{"compound": "Al0.75Ga0.25As/In0.375Al0.0625Ga0.5625P on GaAs(001)", "method": "ML-HSE06 + SOC", "remark": "this method failed a lab check", "hole barrier from the first layer into the second [eV]": 0.06}
{"compound": "AlP/In₀.₀₆₂₅Ga₀.₉₃₇₅As₀.₄₃₇₅P₀.₅₆₂₅ heterojunction, pseudomorphic on GaAs(001)", "method": "ML-HSE06 + SOC", "remark": "this method failed a lab check", "hole barrier from the first layer into the second [eV]": -0.74}
{"compound": "Al₀.₈₁₂₅Ga₀.₁₈₇₅As/In₀.₁₂₅Ga₀.₈₇₅As₀.₉₃₇₅P₀.₀₆₂₅ heterojunction, pseudomorphic on InP(001)", "method": "ML-HSE06 + SOC", "remark": "this method failed a lab check", "hole barrier from the first layer into the second [eV]": -0.42}
{"compound": "In₀.₇₅Al₀.₂₅As/InAs₀.₈₁₂₅Sb₀.₁₈₇₅ heterojunction, pseudomorphic on GaSb(001)", "method": "ML-HSE06 + SOC", "remark": "this method failed a lab check", "hole barrier from the first layer into the second [eV]": -0.25}
{"compound": "In₀.₅Al₀.₁₈₇₅Ga₀.₃₁₂₅As/In₀.₂₅Ga₀.₇₅Sb heterojunction, pseudomorphic on GaSb(110)", "method": "ML-HSE06 + SOC", "remark": "this method failed a lab check", "hole barrier from the first layer into the second [eV]": -0.67}
{"compound": "In₀.₃₇₅Ga₀.₆₂₅As/MgS₀.₂₅Se₀.₇₅ heterojunction, pseudomorphic on In₀.₂₅Al₀.₇₅As(001)", "method": "ML-HSE06 + SOC", "remark": "this method failed a lab check", "hole barrier from the first layer into the second [eV]": 1.95}
{"compound": "AlAs₀.₁₈₇₅P₀.₈₁₂₅/In₀.₀₆₂₅Al₀.₉₃₇₅As₀.₀₆₂₅P₀.₉₃₇₅ heterojunction, pseudomorphic on AlAs₀.₆₈₇₅P₀.₃₁₂₅(001)", "method": "ML-HSE06 + SOC", "remark": "this method failed a lab check", "hole barrier from the first layer into the second [eV]": 0.03}
{"compound": "GaAs0.875P0.125/In0.3125Ga0.6875As0.625P0.375 on GaAs(001)", "method": "ML-HSE06 + SOC", "remark": "this method failed a lab check", "hole barrier from the first layer into the second [eV]": 0.04}
{"compound": "In₀.₁₂₅Ga₀.₈₇₅Sb/In₀.₆₈₇₅Al₀.₃₁₂₅As₀.₅₆₂₅Sb₀.₄₃₇₅ heterojunction, pseudomorphic on GaSb(001)", "method": "ML-HSE06 + SOC", "remark": "this method failed a lab check", "hole barrier from the first layer into the second [eV]": 0.42}
{"compound": "ZnS₀.₅Te₀.₅/MgS₀.₁₂₅Se₀.₇₅Te₀.₁₂₅ heterojunction, pseudomorphic on GaAs(001)", "method": "ML-HSE06 + SOC", "remark": "this method failed a lab check", "hole barrier from the first layer into the second [eV]": 0.83}
{"compound": "In0.5625Al0.0625Ga0.375As/In0.1875Al0.75Ga0.0625As on AlAs0.875Sb0.125(110)", "method": "ML-HSE06 + SOC", "remark": "this method failed a lab check", "hole barrier from the first layer into the second [eV]": 0.53}
{"compound": "InAs₀.₅₆₂₅P₀.₄₃₇₅/Al₀.₅₆₂₅Ga₀.₄₃₇₅As heterojunction, pseudomorphic on GaP(001)", "method": "ML-HSE06 + SOC", "remark": "this method failed a lab check", "hole barrier from the first layer into the second [eV]": 0.42}
{"compound": "Si/Si0.9375Ge0.0625 on Si0.75Ge0.25(001)", "method": "ML-HSE06 + SOC", "remark": "this method failed a lab check", "hole barrier from the first layer into the second [eV]": -0.03}
{"compound": "In₀.₁₂₅Ga₀.₈₇₅As₀.₆₈₇₅P₀.₃₁₂₅/GaP heterojunction, pseudomorphic on InP(001)", "method": "ML-HSE06 + SOC", "remark": "this method failed a lab check", "hole barrier from the first layer into the second [eV]": 0.11}
{"compound": "CdO/Cd₀.₁₂₅Zn₀.₈₇₅O heterojunction, pseudomorphic on Mg₀.₁₈₇₅Zn₀.₈₁₂₅O(0001)", "method": "ML-HSE06 + SOC", "remark": "this method failed a lab check", "hole barrier from the first layer into the second [eV]": 0.27}
{"compound": "Hg₀.₆₈₇₅Cd₀.₀₆₂₅Mg₀.₂₅S₀.₆₈₇₅Te₀.₃₁₂₅/Hg₀.₃₇₅Cd₀.₆₂₅S₀.₂₅Te₀.₇₅ heterojunction, pseudomorphic on MgSe₀.₃₇₅Te₀.₆₂₅(001)", "method": "ML-HSE06 + SOC", "remark": "this method failed a lab check", "hole barrier from the first layer into the second [eV]": -0.29}
{"compound": "GaAs0.1875Sb0.8125/In0.3125Al0.25Ga0.4375As0.4375Sb0.5625 on GaAs(001)", "method": "ML-HSE06 + SOC", "remark": "this method failed a lab check", "hole barrier from the first layer into the second [eV]": 0.26}
{"compound": "In0.3125Ga0.6875As/In0.4375Al0.5625As on GaAs(001)", "method": "ML-HSE06 + SOC", "remark": "this method failed a lab check", "hole barrier from the first layer into the second [eV]": 0.29}
{"compound": "In₀.₃₇₅Al₀.₆₂₅P/Al₀.₉₃₇₅Ga₀.₀₆₂₅As heterojunction, pseudomorphic on GaAs(110)", "method": "ML-HSE06 + SOC", "remark": "this method failed a lab check", "hole barrier from the first layer into the second [eV]": -0.30}
{"compound": "In₀.₃₁₂₅Ga₀.₆₈₇₅As/In₀.₃₁₂₅Al₀.₃₇₅Ga₀.₃₁₂₅As heterojunction, pseudomorphic on GaAs(001)", "method": "ML-HSE06 + SOC", "remark": "this method failed a lab check", "hole barrier from the first layer into the second [eV]": 0.21}
{"compound": "Hg0.25Cd0.75S/In0.625Ga0.375As on GaSb(001)", "method": "ML-HSE06 + SOC", "remark": "this method failed a lab check", "hole barrier from the first layer into the second [eV]": -1.01}
{"compound": "In₀.₆₈₇₅Al₀.₀₆₂₅Ga₀.₂₅As/Hg₀.₁₂₅Cd₀.₈₇₅S₀.₀₆₂₅Se₀.₈₇₅Te₀.₀₆₂₅ heterojunction, pseudomorphic on GaSb(001)", "method": "ML-HSE06 + SOC", "remark": "this method failed a lab check", "hole barrier from the first layer into the second [eV]": 0.65}
{"compound": "Zn₀.₆₂₅Cd₀.₃₇₅S₀.₅Se₀.₅/CdS₀.₁₂₅Se₀.₈₇₅ heterojunction, pseudomorphic on GaAs(001)", "method": "ML-HSE06 + SOC", "remark": "this method failed a lab check", "hole barrier from the first layer into the second [eV]": -0.38}
{"compound": "In₀.₀₆₂₅Ga₀.₉₃₇₅Sb/Al₀.₃₁₂₅Ga₀.₆₈₇₅N heterojunction, pseudomorphic on GaN(0001)", "method": "ML-HSE06 + SOC", "remark": "this method failed a lab check", "hole barrier from the first layer into the second [eV]": 2.26}